# Values estimated by a neural network (not calculations)

Task: estimate the ML-r²SCAN+rVV10 result for a-Zr$_{0.36}$Hf$_{0.36}$Si$_{0.28}$O$_{1.825}$N$_{0.117}$ (remark: a learned potential made the glass).
Answer: Young's modulus 120 GPa

Q: What does ML-r²SCAN+rVV10 give for amorphous 42ZrO$_{2}$·29ZnO·29SnO$_{2}$ (remark: a learned potential made the glass)?
A: The Young's modulus is 124 GPa.

Q: What does ML-r²SCAN+rVV10 give for amorphous 52.7B$_{2}$O$_{3}$·22.9WO$_{3}$·13.7CaO·10.7TiO$_{2}$ (remark: a learned potential made the glass)?
A: The Young's modulus is 40.4 GPa.

Q: What does ML-r²SCAN+rVV10 give for amorphous 88HfO$_{2}$·9TiO$_{2}$·3SiO$_{2}$ (remark: a learned potential made the glass)?
A: The Young's modulus is 146 GPa.

Task: estimate the ML-r2SCAN result for Fe$_{61}$Mg$_{21}$Hf$_{10}$Al$_{8}$ metallic glass (remark: a learned potential made the glass; the modulus is about 15% above a fully relaxed glass's).
Answer: Young's modulus 99 GPa

Task: estimate the ML-r²SCAN+rVV10 result for amorphous N29Hf65H6 at 2.984 g/cm³ (remark: a learned potential made the glass).
Answer: Young's modulus 222 GPa

Q: What does ML-r²SCAN+rVV10 give for amorphous 71SiO$_{2}$·25.2Al$_{2}$O$_{3}$·3.9Na$_{2}$O (remark: a learned potential made the glass)?
A: The Young's modulus is 80 GPa.

Task: estimate the ML-r2SCAN result for amorphous Mo49Ni25Zr20Al6 (remark: a learned potential made the glass; the modulus is about 15% above a fully relaxed glass's).
Answer: Young's modulus 128 GPa